Estimates for ideal, clean interfaces

[surrogate r²SCAN+rVV10] Pnma ScAlO3(100)/P3121 AlAsO4(01-12) interface: work of separation = 1.79 J/m²
[surrogate r²SCAN+rVV10] I4/mmm ZrAl3(001)/P63/mmc Nb4AlC3(0001) interface: work of separation = 4.4 J/m²
[surrogate r²SCAN+rVV10] Pm-3m TiIr3(110)/Amm2 BaTiO3(010) interface (remark: this method failed a lab check: work of separation): work of separation = 2.27 J/m²
[surrogate r²SCAN+rVV10] I4/mcm Ta2Ni(110)/F-43m ZnTe(110) interface (remark: this method failed a lab check: work of separation): work of separation = 2.2 J/m²
[surrogate r²SCAN+rVV10] P63/mmc Ta2AlC(0001)/R-3m B6P(01-12) interface (remark: this method failed a lab check: work of separation): work of separation = 4.88 J/m²
[surrogate r²SCAN+rVV10] Cmce KO(010)/P63/mmc CuAlO2(10-10) interface: work of separation = 0.45 J/m²
[surrogate r²SCAN+rVV10] Fm-3m NbN(100) on P6/mmm NbAu2(10-10): work of separation = 2.98 J/m²
[surrogate r²SCAN+rVV10] P4mm BaTiO3(110)/P-4m2 AlInAs2(112) [zincblende (110)] interface: work of separation = 1.37 J/m²